These calculated values have been blurred a little, so none is exact.

If approximate r2SCAN+rVV10 is used for P213 CoSi(100) on Fm-3m TaC(100), the resulting ideal work of separation (W_sep) is 2.91 J/m².
In the approximate r2SCAN (VASP, relaxed) description of Sb for Si in plane 2 (site 4, with 3 Ti and 3 Si as neighbours) at a contact of amorphous Ti0.50Si0.50 on Si, sample 17, the segregation energy relative to the bulk is -1.22 eV.
What does approximate r²SCAN give for the ΔE vs. main interface site (In site, In0.5Ga0.5As atomic layer 4) of Mg in place of Al, Ga or In at the interface of In0.5Al0.5As on In0.5Ga0.5As(001) (1.44×10¹⁴ per cm²)? 0.14 eV.
Going by approximate r²SCAN, the W_sep (unrelaxed) for the interface between crystalline AgTi and hafnium silicate, with 2 O/nm² at the interface (remark: a learned potential made the glass) should be about 2.09 J/m².
Using approximate r²SCAN, we find that the (2−/3−) defect level above the top of the valence band for a pair made of F at the O position and an O-site vacancy in C-type yttrium(III) oxide (remark: at or just beyond a band edge in HSE06) is 4.85 eV.
In the approximate HSE06 (VASP, unrelaxed, k points: 2) description of P for Si in plane 1 (site 1, with 1 Ti, 1 Ge and 2 Si as neighbours) at a contact of amorphous Ti0.50(Si,Ge)0.50 on Si0.5Ge0.5, sample 3, the electron SBH shift is -0.15 eV.
The approximate r2SCAN+rVV10 with HSE06 band edges data give the valence band step from Nd2S3 to SrMg2Sb2 for the SrMg2Sb2(0001)/neodymium(III) sulfide (101) heterojunction (remark: 4f levels left out) as 1.06 eV.
Going by approximate r2SCAN+rVV10, the ideal work of separation (W_sep) for Ia-3 In2O3(110) on P42/nmc ZrO2(100) should be 2.6 J/m².
For a system consisting of a Σ7 (123) boundary in iridium with chlorine replacing the host atom at its smallest-volume site, the approximate r²SCAN average segregation energy per defect is -1.8 eV.
Evaluating the conduction band step from Bi2OS2 to SrMoO4 for I41/a SrMoO4(001) on P4/nmm Bi2OS2(001) with approximate r2SCAN+rVV10 with HSE06 band edges gives 2.01 eV.
Applied to a pair made of F at the O position and Y at the Hf position in zircon-type hafnium(IV) silicate, approximate HSE gives the metastable (0/−) defect level below the bottom of the conduction band as about 0.76 eV.
For the Σ9(114) Mo GB co-doped with S and C at interstitial positions 1 and 3, respectively, and another S replacing the Mo atom with the small local volume, the average segregation energy per defect expected from approximate r²SCAN is about -2.4 eV.
For reference, the approximate HSE binding energy of the complex (positive means attraction) for neutral defects for Be on Si's site next to Sc on Si's site in 4H-SiC (P63mc) (remark: Be_Si–Sc_Si can rearrange into a lower defect) is about 1.09 eV.
Modelling Ba2Nb5O9(001) on top of magnesium aluminate (100) (remark: this method failed a lab check: a barrier's change between two metals on one substrate) with approximate r2SCAN+rVV10 with HSE06 band edges, one finds that the Φ_Bp is about 5.46 eV.
Note on AlxGa1−xSb (x = 0.0625)/In0.4375Ga0.5625P0.3125Sb0.6875, (001) orientation, at the in-plane lattice constant of GaSb: valence band step from In0.4375Ga0.5625P0.3125Sb0.6875 to Al0.0625Ga0.9375Sb with approximate HSE06 + SOC is about 0.2 eV.
For Pm-3m NiAl(110) on Fm-3m PbSe(110) (remark: this method failed a lab check: work of separation), the ideal work of separation (W_sep) at the approximate r2SCAN+rVV10 level of theory is about 1.35 J/m².
For the segregation energy from bulk Si for Bi in place of Ge or Si at the interface of Si0.5Ge0.5 on Si(001) (1.69×10¹⁴ per cm²) (remark: the alloy is an ordered stand-in), the approximate HSE value is about -0.01 eV.
